formula	symmetry	functional	result
Zr2RhZn2	C2/m	ML-r2SCAN	volume per atom 17.8 Å³ per atom
K6Ta4FeGeSb2	P6_3/mmc	ML-r2SCAN	molecular-field ordering temperature 247 K